Machine-learning estimates for materials that may not exist (not simulated directly):

We ran ML-r2SCAN+rVV10 shifted to the HSE06 gap on magnesium tetrachloroaluminate [I41/acd, No. 142] and found that its Abbe's number is 51.

We ran ML-r2SCAN+rVV10 on H5 Na2 Rb3 S8 [P31m, No. 157] and found that its density of states effective mass of holes is 8 m_0.